Task: estimate the ML-r2SCANh result for Lu2 Mo2 O9 (space group Cmce, No. 64).
Answer: static relative permittivity 8.4

Q: What does ML-r2SCAN+rVV10 give for Al1 Se3 Ti1 (space group P2_12_12_1, No. 19)?
A: The lattice contribution to the thermal conductivity at 300 K (directional average, single isotope per element, r2SCAN + BTE) is 2.85 W m-1 K-1.